Surrogate-model predictions

ML-predicted r2SCAN+rVV10 predicts that the tetragonal Si3Ge(110) [diamond structure (100)]/perovskite CaSnO3(010) interface has a work of separation of 2.6 J/m^2.
ML-predicted r2SCAN+rVV10 predicts that the orthorhombic ScAlN2(110) [wurtzite (10-10)]/trigonal Li2ZrF6(10-10) interface has a work of separation of 1.2 J/m^2.
ML-predicted r2SCAN+rVV10 predicts that Fm-3m Pd(110) on P4mm BaTiO3(100) (remark: this method failed a lab check: work of separation) has a work of separation of 1.8 J/m^2.
ML-predicted r2SCAN+rVV10 gives the tetragonal InGaAs2(001) [zincblende (100)]/cubic ZnSe(110) interface a work of separation of 0.5 J/m^2.